Compound & Space group & Functional & Resistivity ρ at 300 K [μΩ·cm] \\
\hline
Hf₈C₃Cu₂ & C2/m, monoclinic & ML-r2SCAN meta-GGA & 85 \\
Cu₆Au₂Ge & P2/m, monoclinic & ML-r2SCAN meta-GGA & 9 \\
ScHf4C5 & I4/m & ML-r2SCAN meta-GGA & 10 \\
MnCoAs & P4/nmm, tetragonal & ML-DFT (PBEsol) & 42 \\
Sr₆Cu₂Ir₆Pd & Immm, orthorhombic & ML-PBEsol with spin–orbit coupling & 29 \\
Ba3ZrRhGe2 & Pm & ML-r2SCAN meta-GGA & 181 \\
YCa₄Zn₃ & P4/mmm, tetragonal & ML-r2SCAN meta-GGA & 31 \\
NiTa₄S₈ & P6₃/mmc, hexagonal & ML-PBEsol with spin–orbit coupling & 111 \\
La₂HgC₂ & C2/c, monoclinic & ML-r2SCAN meta-GGA & 90 \\
Sc4Nb5Y3 & P2/m & ML-DFT (PBEsol) & 157 \\
LaAu & Pnma & ML-PBEsol with spin–orbit coupling & 72 \\
BaNi₂Ga & R3̄m, rhombohedral & ML-r2SCAN meta-GGA & 21 \\
Ag₃Zn & Pmmn, orthorhombic & ML-PBEsol with spin–orbit coupling & 4.4 \\
Y2Hf2Ir3 & R-3m & ML-r2SCAN meta-GGA & 18 \\
Ni3Sn-type GdAl₃ & - & ML-r2SCAN meta-GGA & 21 \\
CdHgTeS & Cmcm, orthorhombic & ML-PBEsol with spin–orbit coupling & 65 \\
La₄Se₃ & Cmmm, orthorhombic & ML-r2SCAN meta-GGA & 62 \\
GaBi & P4/nmm, tetragonal & ML-PBEsol with spin–orbit coupling & 39 \\
Sc₃ZnO & Pm3̄m, cubic & ML-r2SCAN meta-GGA & 24 \\
La3Hf10Cu3C3N8 & P4/mmm & ML-r2SCAN meta-GGA & 32 \\
CaMg₄Sn₅ & P4/mmm, tetragonal & ML-DFT (PBEsol) & 16 \\
Ca₂Hf₂Mo₃Pd₉ & P4/mmm, tetragonal & ML-r2SCAN meta-GGA & 21 \\
DyScTiRu3 & P4mm & ML-r2SCAN meta-GGA & 7 \\
ZrRhPdZn & F-43m & ML-r2SCAN meta-GGA & 32 \\